Surrogate-model predictions

PtSn₂(111) on a TaP(103) substrate
functional: estimated r²SCAN+rVV10
work of separation: 1.17 J/m²

Cu₃Sn(001) on a TlInSe₂(110) substrate
functional: estimated r²SCAN+rVV10
remark: this method failed a lab check: work of separation
work of separation: 0.65 J/m²

Cmcm Pd3S(111) on I4/mmm MoSi2(101)
functional: estimated r²SCAN+rVV10
work of separation: 3.73 J/m²

NbIr(110) on a Zr₅Te₄(110) substrate
functional: estimated r²SCAN+rVV10
work of separation: 2.27 J/m²